Estimates, from a fitted model

Columns: ML-estimated bulk modulus [GPa]; ML-estimated melting temperature T_m [K]
KNi4Sb12 is 73 1000
AsPt is 154 1200
H9MnSr is 32.3 710
HgS0.19Se0.81 (F-43m) is 56 1000
Ba2GaTaO6 is 164 2200
Hf0.8Zr0.2V2O7 is 55 1600
H2NO3Rb3Ti (P-1) is 29.1 850
AlGdO4 is 171 2000
Be4Si2O7(OLi)2 (Cmc21) is 108 1600
KInSi1.92Ge0.08O6 is 87 1700
O6Sc3Tb is 178 2500
LaRu4Se12 is 92 1400
BrO is 8.9 270
C2MgS2Sb2 is 29.4 850
Cu0.96Co0.04SiO3 is 66 1400
ORe3 is 352 2400
Tb2CaCo2O7 (I4/mmm) is 169 1900
BrFZn is 32.4 820
AuCe2In8 is 66 1300
Mg(ClO3)2 is 21.3 510
Fe5O9Sm is 189 1700
cubic perovskite CaF3K is 50 1400
MgMoO11Sm2Sn2 is 141 1700
Pr2Nb2O9 is 141 1900
Cu3Fe6Ga4Hg2Te20 is 37.2 940
LaNi4P12 is 135 1400
Ta1.6Mn1.4 (P63/mmc) is 200 2200
F2 is 4.01 78
Au6Ca14Er3 is 35.1 1000
Rb4ZnCd4Se7O28 is 35.0 970
NiRe (P6_3/mmc) is 287 2200
LaNdTe3 (P-1) is 52 1700